Surrogate-model predictions

formula  symmetry  case  method  remark  result
monoclinic HfO2  -  complex formed by substitutional iron on the hafnium site and substitutional indium on the hafnium site  surrogate hybrid DFT (HSE06)  shallow levels aren't counted  transition level above valence band (-2/-3) 3.63 eV
α-Al2O3  #167  complex formed by substitutional beryllium on the aluminum site and nitrogen in an interstitial position  estimated hybrid DFT (HSE06)  -  binding energy (positive if they attract) (Be_Al(-1) + N_i(0) → Be_Al–N_i(-1)) 0.52 eV
baddeleyite (ZrO2)  -  complex formed by substitutional lithium on the zirconium site and substitutional nitrogen on the oxygen site  ML-predicted hybrid DFT (HSE06)  -  binding energy (positive if they attract) (Li_Zr(-3) + N_O(+2) → Li_Zr–N_O(-1)) 2.19 eV
4H-SiC  -  complex formed by substitutional silver on the carbon site and substitutional sulfur on the carbon site  surrogate hybrid DFT (HSE06)  shallow levels aren't counted  transition level below conduction band (+3/+2) 2.98 eV
diamond cubic Si  #227  complex formed by substitutional gold and substitutional tin  ML-predicted hybrid DFT (HSE06)  shallow levels aren't counted  transition level above valence band (+1/0) 0.26 eV
wurtzite GaN  P63mc  Al on Ga's site next to Cl on N's site  ML-hybrid DFT (HSE06)  -  binding energy (positive if they attract) (Al_Ga(0) + Cl_N(+2) → Al_Ga–Cl_N(+2)) 0 eV
InGaZnO4  #10  gallium divacancy, ordered alloy structure  ML-estimated hybrid DFT (HSE06)  shallow levels aren't counted  transition level above valence band (-1/-2) 1.76 eV
rutile GeO2  #136  complex formed by substitutional silicon on the germanium site and chromium in an interstitial position  ML-predicted hybrid DFT (HSE06)  -  binding energy (positive if they attract) (Si_Ge(0) + Cr_i(+1) → Si_Ge–Cr_i(+1)) 0.19 eV
quartz (SiO2)  #154  complex formed by substitutional nitrogen on the oxygen site and silicon on the oxygen site  estimated hybrid DFT (HSE06)  shallow levels aren't counted  transition level above valence band (+1/0) 4.13 eV
rutile TiO2  #136  complex formed by substitutional silver on the titanium site and substitutional lanthanum on the titanium site  surrogate hybrid DFT (HSE06)  -  binding energy (positive if they attract) (Ag_Ti(-1) + La_Ti(-1) → Ag_Ti–La_Ti(-2)) 0.25 eV
beta-Si3N4  -  complex formed by substitutional tin on the silicon site and substitutional tin on the silicon site  estimated hybrid DFT (HSE06)  shallow levels aren't counted  transition level above valence band (0/-2) 4.11 eV